ML-DFT-r2SCAN gives monoclinic ZnIrTb2 (P21/m) (remark: 4f moments left out) a spin polarisation at Fermi level of 2 %.
ML-r2SCAN+rVV10 shifted to the HSE06 gap predicts that monoclinic Ag2KRb3Sb2 (Pm) has an onset of direct absorption at 10 per μm of 2.4 eV.
ML-r2SCAN+rVV10 shifted to the HSE06 gap predicts that rhombohedral Cd2GaNaCl6 (R3) has a refractive index at long wavelengths of 1.9.
ML-DFT-r2SCAN predicts that trigonal MoAl2Ba3O9 (P-3m1) (at 300 K) has a median speed (heat carriers) of 3.5 km/s.
ML-DFT-r2SCAN predicts that triclinic Zn2Rh4TiP (P-1) has a reflectance (450 nm) of 52 %.
ML-r2SCAN+U predicts that orthorhombic NbCoCa4O8 (Cmmm) has a minimum lattice thermal conductivity of 1.8 W/(m K).
ML-r2SCAN shifted to the HSE06 gap predicts that orthorhombic K2BiWO8P (Ibca) has a birefringence at long wavelengths of 0.026.
ML-DFT-r2SCAN predicts that TiCuP (Pnma) has an interband ε2 (0.75 eV) of 46.
ML-DFT-r2SCAN gives tetragonal ZnCa3SeN2 (P4/mmm) (at 300 K) a four phonon percent of heat carrying phonons scattering of 10.
ML-r2SCAN+rVV10 predicts that glassy Si0.63Ca0.24B0.13O1.695 (remark: a learned potential made the glass) has a mean bond length of 1.85 Å.
ML-DFT-r2SCAN gives K2HgO4 (I4/mmm) a vibrational free energy (100 K) of 39 meV/atom.
ML-r2SCAN+rVV10 gives tetragonal Bi2AgAc (P4/nmm) a longitudinal sound speed of 3.0 km/s.